Output of a DFT surrogate for materials that may not exist (not simulated directly).

ML-r2SCAN+rVV10 run on Ag3K2NaP2 [R-3m] finished: mean κ_lat at 300 K with no phonon–isotope scattering (r2SCAN phonon BTE) = 1.4 W m-1 K-1
ML-r2SCAN+rVV10 with HSE06 band edges run on I-42d CuAlS2(110) on Fmmm Cs2P3(111) finished: barrier height for holes going from CuAlS2 to Cs2P3 = -1.8 eV
ML-HSE06 run on In4SnTe4 [I-43m] finished: estimated energy gap = 1.5 eV
ML-r2SCAN+U and HSE06 run on ScZrSO6 [P42nm] finished: optical permittivity ε_opt = 4.0
ML-r²SCAN run on Pb solute in Rh at 700 K finished: grain boundary segregation free energy = -0.9 eV
ML-r²SCAN run on Nb5O16Ru3 [P-421m], (0 0 1) face finished: work function Φ = 4.8 eV
ML-HSE06 run on Cs4ThMo4O16 [C2/c], Mo on Th's site (remark: further charges may be stable) finished: (+/0) thermodynamic transition level above the valence band edge = 2.9 eV
ML-r2SCAN with HSE06 band edges run on scandium/α-Ga2O3(0001) Schottky contact (remark: this method failed a lab check) finished: electron Schottky barrier = 0.0 eV
ML-r²SCAN run on AlGaMgO6Sn [Pm-3] finished: electronic dielectric permittivity εel (r2SCAN meta-GGA) = 3.7
ML-r2SCAN with hybrid band edges run on a-Ti0.8Ga0.2O1.9/1L molybdenum disulfide (remark: a learned potential made the glass; this method failed a lab check) finished: barrier height for electrons going from MoS2 to Ti0.8Ga0.2O1.9 = 0.6 eV
ML-r2SCAN with HSE06 band edges run on Lu2O11Ru4 [C2/c], O vacancy, in the growth that favours it most (remark: further charges may be stable) finished: defect formation energy at mid-gap = 1.4 eV
ML-r²SCAN run on Fe [P63/mmc], dilute limit of Ga doping finished: solution energy relative to the elemental solute = -0.4 eV
ML-r²SCAN run on Co2IrNb [P4/mmm], (1 1 1) face finished: ΔE_ads(CO) at the r²SCAN level = -2.4 eV
ML-r²SCAN run on NiGa2 [Fddd], neutral Ga vacancy, Ga-rich finished: E_f = 1.1 eV
ML-HSE06 + SOC run on In0.25Ga0.75As0.625Sb0.375/In0.0625Al0.5625Ga0.375As on InP(001) (remark: this method failed a lab check) finished: barrier height for holes going from In0.25Ga0.75As0.625Sb0.375 to In0.0625Al0.5625Ga0.375As = 0.5 eV
ML-r²SCAN run on AuGaLa2 [P4/mmm] finished: enthalpy of formation = -0.7 eV atom⁻¹
ML-r2SCAN+rVV10 run on Al0.71Si0.29O1.388N0.172 glass (remark: a learned potential made the glass) finished: per-atom formation energy = -2.9 eV atom⁻¹
ML-r2SCAN+rVV10 run on molybdenum mononitride (10-11) [P63mc] on top of thorium silicate (110) [I41/amd] (remark: this method failed a lab check) finished: work of separation = 1.6 J m-2
ML-PBEsol run on Be2HfN4ReTa3 [R-3] finished: elastic shear modulus = 173 GPa
ML-HSE06 run on BaMo2O14P4 [C2/c] finished: estimated energy gap = 3.8 eV
ML-r2SCAN+rVV10 run on CaZnSe2 [Pmn21], (101) surface finished: specific surface energy = 0.6 J m-2
ML-r2SCAN, without spin-orbit coupling, over all directions run on BaS5SrY2 [Pbam] finished: CBM effective mass = 0.6 m0
ML-r2SCAN+U run on Cr2O4V [C2/m] finished: CBM effective mass = 4 m0
ML-r2SCAN+rVV10 run on cesium oxide (10-14) [R-3m] on top of strontium zirconate (010) [Pnma] (remark: this method failed a lab check) finished: work of separation = 2.0 J m-2
ML-r²SCAN run on Na2SnSeS2 [Cmc21], (100) surface finished: ionization potential (IP) = 5.4 eV
ML-r2SCAN+rVV10 with HSE06 band edges run on cadmium bromide (0001) [P63mc] [4H polytype] on GST124(0001) [R-3m] finished: barrier height for holes going from CdBr2 to GeSb2Te4 = -3.2 eV
ML-r²SCAN run on LiS2Sc [R-3m] finished: estimated energy gap = 1.8 eV
ML-HSE06 run on F6SiZn [R-3] finished: optical permittivity ε_opt = 2.0
ML-r²SCAN run on HO6PTeZn [P21] finished: CBM effective mass = 1.8 m0
ML-r²SCAN run on Cd2F12GePbTl3 [I-4], (1 1 0) face finished: ionization potential (IP) = 6.4 eV
ML-r2SCAN+rVV10 run on LuPS4 homobilayer (remark: this method failed a lab check) finished: work of separation = 0.23 J m-2
ML-r2SCAN+rVV10 with HSE06 band edges run on sodium bromide (100) [Fm-3m] on BaMg2Bi2(10-11) [P-3m1] finished: barrier height for holes going from NaBr to BaMg2Bi2 = -4.2 eV